# Machine-learning estimates

Task: estimate the ML-r²SCAN+rVV10 result for Ca(111) on Sc2Si2O7(111) (thortveitite structure) (remark: this method failed a lab check).
Answer: interface separation energy 1.21 J/m^2

Task: estimate the ML-DFT-r2SCAN result for amorphous SiO2/HfO2 with an oxide layer of 75% Sn and 25% Sr (remark: a learned potential made the glass; this method failed a lab check; the HfO2 is largely crystalline).
Answer: shift in threshold voltage -0.348 V

Q: What does ML-DFT-r2SCAN give for Y₃Si₅ (space group Fdd2)?
A: The modulus of rigidity is 60 GPa.

Q: What does ML-r²SCAN+rVV10 with HSE06 band edges give for P21/m TiS3(001) on P63mc CdSe(10-10)?
A: The valence band step from CdSe to TiS₃ is 0.14 eV.

Task: estimate the ML-DFT-r2SCAN result for ordered Ba₀.₈Ca₀.₂F₂ (space group I4/m) (at 300 K).
Answer: lattice thermal conductivity without isotope scattering 3.21 W/(m K)

Task: estimate the ML-r²SCAN+rVV10 result for 2L-VTcSe₄ (remark: this method failed a lab check).
Answer: separation energy per unit area 0.354 J/m^2

Q: What does ML-DFT-r2SCAN give for ZnMgNH (space group R3̄m) (temperature: 300)?
A: The directionally averaged lattice thermal conductivity κl at 300 K for a monoisotopic composition (Peierls–Boltzmann equation, r2SCAN) is 5.7 W/(m K).

Task: estimate the ML-DFT-r2SCAN result for PdSn₅Fe₄InCa₂ (space group Pm).
Answer: estimated band-gap energy 0.00 eV

Task: estimate the ML-r²SCAN+rVV10 with HSE06 band edges result for the palladium ditelluride–single-layer gallium selenide interface (remark: this method failed a lab check).
Answer: Schottky barrier to the conduction band 1.32 eV

Q: What does ML-PBEsol+U give for IrMgSr₃O₆ (space group R3c) (remark: without LO-TO splitting)?
A: The maximum zone-center phonon frequency (no LO-TO splitting) is 649 1/cm.

Task: estimate the ML-DFT-r2SCAN result for Sc₃SmSb₄(112̄0) surface (space group P6/mmm).
Answer: E_vac − EF 4.11 eV

Q: What does ML-r²SCAN with HSE06 band edges give for the Ti₂Pd₃/silicon(111) interface (remark: this method failed a lab check)?
A: The Schottky barrier to the conduction band is 0.50 eV.

Task: estimate the ML-r²SCAN+rVV10 with HSE06 band edges result for the yttrium(0001)–single-layer palladium diselenide interface (remark: this method failed a lab check).
Answer: Schottky barrier to the conduction band 1.12 eV

Q: What does ML-r²SCAN+rVV10 give for the zirconium(101̄0)–single-layer bismuth oxyiodide interface?
A: The work of separation without relaxation is 1.19 J/m^2.

Task: estimate the ML-DFT-r2SCAN result for Sn₂AlIr₃Pd₃Li(010) surface (space group Imm2).
Answer: E_vac − EF 4.52 eV

Q: What does ML-r²SCAN+D3 give for amorphous Ge–Si–Se–S (22 at.% Ge, 4 at.% Si, 69 at.% Se and 5 at.% S) (remark: a learned potential made the glass)?
A: The formation energy E_f is -0.16 eV per atom.

Task: estimate the ML-DFT-r2SCAN result for CoFe₂B₂(201) surface (space group P4/mbm).
Answer: surface formation energy 2.45 J/m^2

Task: estimate the ML-r²SCAN+rVV10 result for the (191) surface of Pm4CdS2 (space group Cmcm).
Answer: surface formation energy 1.08 J/m^2

Task: estimate the ML-HSE06+SOC result for the AlₓGa₁₋ₓN (x = 0.125)/CdₓZn₁₋ₓO (x = 0.125) interface on a (0001) ZnO substrate (remark: this method failed a lab check).
Answer: valence band step from Cd₀.₁₂₅Zn₀.₈₇₅O to Al₀.₁₂₅Ga₀.₈₇₅N -0.17 eV

Task: estimate the ML-r²SCAN with hybrid band edges result for the Si₀.₈Lu₀.₂O₁.₁₆N₀.₅/4H-SiC heterojunction (remark: a learned potential made the glass; this method failed a lab check).
Answer: electron tunneling barrier 1.98 eV

Q: What does ML-DFT-r2SCAN give for the (110) surface of MnFeHfN3 (space group Pmm2)?
A: The surface formation energy is 1.49 J/m^2.

Q: What does ML-DFT-r2SCAN give for Cs3PO3S (space group P21/m)?
A: The high-frequency dielectric constant is 2.82.

Q: What does ML-DFT-HSE06 give for a Te-on-Cd antisite in CdTe (cadmium telluride) (space group P6₄22) (remark: further charges may be stable)?
A: The ε(1+/0) − Ev is 0.38 eV.

Task: estimate the ML-DFT-r2SCAN result for Na₃PO₄ (trisodium phosphate) (space group P4̄2₁c).
Answer: modulus of rigidity 25.6 GPa

Task: estimate the ML-DFT-r2SCAN result for Hf3Si2 on Ge(001).
Answer: γ_int 0.77 J/m^2

Q: What does ML-DD-RSH-CAM give for a P-on-Al antisite in ordered AlP₀.₂₅As₀.₇₅ (space group P4̄3m) (remark: further charges may be stable)?
A: The ε(1+/0) − Ev is 1.47 eV.

Q: What does ML-r²SCAN+rVV10 give for Al₄Au₃La (space group P4/mmm)?
A: The modulus of rigidity is 44.7 GPa.

Q: What does ML-DFT-HSE06 give for amorphous Ga–Ge–Si–Te (4 at.% Ga, 10 at.% Ge, 31 at.% Si and 55 at.% Te) (remark: a learned potential made the glass)?
A: The estimated Eg (without band tails) is 1.65 eV.

Q: What does ML-DFT-r2SCAN give for the tantalum diboride/diamond(110) interface?
A: The γ_int is 4.00 J/m^2.

Task: estimate the ML-r²SCAN+rVV10 result for a dilute substitutional F impurity in C (carbon) (space group P6₃/mmc).
Answer: solution energy relative to the elemental solute 4.60 eV

Task: estimate the ML-DFT-HSE06 result for Ni₃₁GeO₃₂ (space group Pm3̄m).
Answer: estimated band-gap energy 3.12 eV

Task: estimate the ML-r²SCAN+rVV10 result for amorphous SiZnBOx (Si:Zn:B = 78:15:7) (remark: a learned potential made the glass).
Answer: density ρ 2.48 g cm⁻³